orthorhombic SrGa4O7 [Pmn2_1]
functional: ML-DFT (r2SCAN)
birefringence Δn: 0.032

Lu(10-10)/Sc3InN(100)
functional: ML-r2SCAN+rVV10
closest atomic contact across the interface: 2.33 angstrom

Ta2PdFe3 [P63/mmc]
functional: ML-DFT (r2SCAN)
650 nm reflectance: 61.0 %

tetragonal Y2ScAl [P4/mmm]
functional: ML-DFT (r2SCAN)
interband imaginary permittivity ε″ at 1 eV: 32.0